Properties predicted by machine learning for possibly hypothetical materials:

Calculations on Vac_K migration in orthorhombic Cu₂KNbS₄ in Ama2 (ion charge: 2, path: the easiest) with ML-r²SCAN+rVV10 on a learned potential's paths yield a migration barrier Em of 0.59 eV.

With ML-DFT-HSE06, we obtain for tetragonal AgBe₂F₆Na in I4₁/a an optical dielectric constant of 2.02.

With ML-r²SCAN+rVV10, we obtain for a-B₃₉C₂₂N₃₉ (at.%, ρ = 2.284 g/cm³) (remark: a learned potential made the glass) a ΔEf of -0.54 eV atom⁻¹.

Calculations on rhombohedral ordered SrTe₀.₅Se₀.₅ in R3m with ML-DD-RSH-CAM with spin-orbit coupling yield a predicted band-gap energy of 2.99 eV.

Calculations on Cl at the C position (Cl_C) in hexagonal C₆GeHf in P6₃mc with ML-r²SCAN with HSE06 band edges (remark: further charges may be stable) yield a (1−/0) charge transition level above the VBM of 1.22 eV.

Calculations on the InₓGa₁₋ₓAs (x = 0.4375)/In₀.₅Ga₀.₅As₀.₆₈₇₅P₀.₃₁₂₅ interface, coherently strained to (110)-oriented Ge with ML-HSE06 with spin–orbit coupling (remark: this method failed a lab check) yield a barrier height for electrons going from In₀.₄₃₇₅Ga₀.₅₆₂₅As to In₀.₅Ga₀.₅As₀.₆₈₇₅P₀.₃₁₂₅ of 0.13 eV.

Calculations on the (001) surface of monoclinic SSeSnTl₂ in P2₁/m with ML-DFT-r2SCAN yield a γ_surf of 0.12 J/m^2.

Calculations on Pd(111) on TiB(210) (FeB type) with ML-r²SCAN+rVV10 (remark: this method failed a lab check) yield an interface separation energy of 4.65 J/m^2.

Calculations on Y6IrS4 in Cmcm with ML-DFT-r2SCAN yield a plasma frequency of 2.44 eV.

Calculations on amorphous Si76Zr24 oxynitride with 79% N with ML-r²SCAN with HSE06's shift (remark: a learned potential made the glass; this method failed a lab check) yield a predicted Tauc gap of 3.50 eV.

With ML-DFT-HSE06, we obtain for orthorhombic GeO in Cmce an optical dielectric constant of 5.83.

Calculations on the (110) surface of tetragonal AuCo₂Ga in P4/nmm with ML-DFT-r2SCAN yield a γ_surf of 1.23 J/m^2.

With ML-r²SCAN+rVV10 with HSE06 band edges, we obtain for Pm-3m HfIr₃(110)/P-3m1 BaMg₂P₂(0001) (remark: this method failed a lab check) a φBn of 0.34 eV.

Calculations on the (011) surface of orthorhombic Co₃Mn₂Ti₃V in Pmma with ML-DFT-r2SCAN yield an electron work function of 3.78 eV.

Calculations on a-Sc₄Si₄As₁₂Se₈₀ (at.%) with ML-DFT-HSE06 (remark: a learned potential made the glass) yield a predicted gap without tail states of 2.21 eV.

Calculations on the (11-20) surface of rhombohedral As₄BaGe₂Sb₂Se₄ in R3 with ML-r²SCAN+rVV10 yield a γ_surf of 0.53 J/m^2.

With ML-DFT-HSE06, we obtain for the (001) surface of PtGeO4 in I41/a (from the bulk band edges) a valence band maximum below the vacuum level of 8.52 eV.

With ML-r²SCAN+rVV10 with HSE06 band edges, we obtain for P-6m2 MoP(10-10) on 6H SiC(10-10) (remark: this method failed a lab check) a φBn of 1.15 eV.

Calculations on the (100) surface of monoclinic BaIr₂O₆Sn in C2/m with ML-DFT-r2SCAN yield a γ_surf of 0.85 J/m^2.

With ML-DFT-r2SCAN, we obtain for tetragonal Au₄CuPd₄ in I4/mmm a formation energy from the elements of -0.09 eV atom⁻¹.

With ML-r²SCAN with HSE06 band edges, we obtain for the interface between TaPt₃ and CdSe(10-10) (remark: this method failed a lab check) a φBn of 0.01 eV.

With ML-r²SCAN on a learned potential's paths, we obtain for Vac_C migration in cubic CZr in Fm-3m (path: the easiest) a migration barrier Em of 4.24 eV.

Calculations on a-(SnO₂)₀.₉₁₃(In₂O₃)₀.₀₈₇ with ML-DFT-r2SCAN (remark: a learned potential made the glass) yield a static dielectric constant ε0 of 14.9.

With ML-r²SCAN+rVV10 with HSE06 band edges, we obtain for F-43m NdPdBi(100) covered by I4/mmm Ca₄Sb₂O(001) (remark: 4f levels left out) a barrier height for holes going from Ca₄Sb₂O to NdPdBi of -1.18 eV.